These calculated values have been blurred a little, so none is exact

approximate DFT-HSE06 predicts that a Cl atom occupying an O lattice site neighboring a vacant Cu site in cuprite (cuprous oxide) (remark: the host may rearrange around v_Cu(0)) has an E$_{bind}$ (neutral pair from neutral constituents, > 0 is attractive) of 3.27 eV.
approximate DFT-HSE06 gives a N atom occupying an O lattice site neighboring a vacant Y site in bixbyite yttrium oxide an E$_{bind}$ ($\mathrm{N_{O}}^{••}$ + $\mathrm{Va_{Y}}$′ ⇌ ($\mathrm{N_{O}}$–$\mathrm{Va_{Y}}$)$^{•}$, > 0 is attractive) of 5.35 eV.
approximate DFT-r2SCAN gives vanadium diffusing interstitially in hexagonal beryllium oxide (P6$_{3}$mc) (wurtzite, q=+2, unpaired electrons: 3) a migration energy for two-dimensional diffusion in the (0 0 1) plane of 1.62 eV.
approximate DFT-HSE06 gives a vacant N site neighboring H in an interstitial position in beta-silicon nitride (remark: the host may rearrange around v_N–H_i(0)) a charge-state transition level (+2/0) referenced to the VBM of 2.15 eV.
approximate DFT-HSE06 gives a Ge atom occupying a Si lattice site neighboring a Sn atom occupying a Si lattice site in alpha-quartz silica (remark: the host may rearrange around Ge_Si–Sn_Si(-2); a lower state of Ge_Si–Sn_Si(-2) may be missing) an E$_{bind}$ ($\mathrm{Ge_{Si}}$′ + $\mathrm{Sn_{Si}}$′ ⇌ ($\mathrm{Ge_{Si}}$–$\mathrm{Sn_{Si}}$)′′, > 0 is attractive) of 0.79 eV.
approximate DFT-HSE06 predicts that a Nb atom occupying a Zr lattice site neighboring an Y atom occupying a Zr lattice site in monoclinic zirconia has a charge-state transition level (0/−1) referenced to the VBM of 4.18 eV.
approximate DFT-HSE06 predicts that a Bi substitutional neighboring a C substitutional in diamond-cubic germanium (Fd$\bar{3}$m) has a charge-state transition level (+1/0) referenced to the VBM of 0.51 eV.
approximate DFT-HSE06 gives a Na atom occupying a Sr lattice site neighboring a Sc atom occupying a Ti lattice site in antiferrodistortive strontium titanate (remark: sensitive to the host's soft mode; the perfect host can distort, which the reference lacks) an E$_{bind}$ (E$_{F}$ = E$_{v}$ + E$_{g}$/2, > 0 is attractive) of -0.27 eV.